ML estimates for materials that may not exist.

SiP2O7 (P63/m), C on O's site; ML-r2SCAN with HSE06 band edges (remark: further charges may be stable); transition level above valence band (0/-1) 4.4 eV
Ba1 Ge2 P2 (P4_2mc), V_Ba defect; ML-HSE (remark: further charges may be stable); transition level above valence band (0/-1) 0.0 eV